Estimated by a model fitted to DFT

{"compound": "hafnium oxide", "space_group": "Pca2_1, no. 29", "system": "Ti hopping between interstitial positions, polar orthorhombic, q = 0", "method": "ML-estimated DFT (r2SCAN)", "migration barrier [eV]": 2.36}
{"compound": "InP", "space_group": "F-43m", "system": "Zr migration by the interstitial mechanism, zinc-blende, charge +1", "method": "ML-estimated DFT (r2SCAN)", "migration barrier [eV]": 1.49}
{"compound": "cuprous oxide", "space_group": "Pn-3m, no. 224", "system": "Pd hopping between interstitial positions, cuprite, q = +1", "method": "ML-estimated DFT (r2SCAN)", "migration barrier [eV]": 0.61}
{"compound": "silicon carbide", "space_group": "F-43m, no. 216", "system": "Hf hopping between interstitial positions, 3C, q = 0", "method": "ML-DFT (r2SCAN)", "migration barrier [eV]": 1.77}